Task: estimate the ML-r²SCAN+rVV10 result for bilayer AuI (remark: this method failed a lab check).
Answer: work of adhesion 0.26 J/m2

Q: What does ML-r²SCAN+rVV10 give for two-layer ThTe₂ (remark: this method failed a lab check)?
A: The work of adhesion is 0.26 J/m2.

Task: estimate the ML-r²SCAN+rVV10 result for two-layer TiOBr (remark: this method failed a lab check).
Answer: work of adhesion 0.23 J/m2

Task: estimate the ML-r²SCAN+rVV10 result for two-layer Bi₂TeS₂ (remark: this method failed a lab check).
Answer: work of adhesion 0.28 J/m2

Task: estimate the ML-r²SCAN+rVV10 result for two-layer AgNH₃I (remark: this method failed a lab check).
Answer: work of adhesion 0.30 J/m2

Task: estimate the ML-r²SCAN+rVV10 result for two-layer Li₂MgS₂O₆(H₂O)₂ (remark: this method failed a lab check).
Answer: work of adhesion 0.46 J/m2

Task: estimate the ML-r²SCAN+rVV10 result for two-layer SnBr₂ (remark: this method failed a lab check).
Answer: work of adhesion 0.21 J/m2

Q: What does ML-r²SCAN+rVV10 give for two-layer Pt₂BiTe₂ (remark: this method failed a lab check)?
A: The work of adhesion is 0.58 J/m2.

Task: estimate the ML-r²SCAN+rVV10 result for bilayer PbSc2Se4 (remark: this method failed a lab check).
Answer: work of adhesion 0.32 J/m2

Task: estimate the ML-r²SCAN+rVV10 result for two-layer NaTi₂O₄(OH) (remark: this method failed a lab check).
Answer: work of adhesion 0.50 J/m2

Q: What does ML-r²SCAN+rVV10 give for bilayer InGeTe (remark: this method failed a lab check)?
A: The work of adhesion is 0.25 J/m2.

Task: estimate the ML-r²SCAN+rVV10 result for two-layer CuCSO₃F₃ (remark: this method failed a lab check).
Answer: work of adhesion 0.15 J/m2

Task: estimate the ML-r²SCAN+rVV10 result for bilayer BaPS3 (remark: this method failed a lab check).
Answer: work of adhesion 0.24 J/m2

Task: estimate the ML-r²SCAN+rVV10 result for two-layer InSbTe₃ (remark: this method failed a lab check).
Answer: work of adhesion 0.30 J/m2

Q: What does ML-r²SCAN+rVV10 give for two-layer Hf₃Te₂ (remark: this method failed a lab check)?
A: The work of adhesion is 0.46 J/m2.

Q: What does ML-r²SCAN+rVV10 give for two-layer CdHCl (remark: this method failed a lab check)?
A: The work of adhesion is 0.25 J/m2.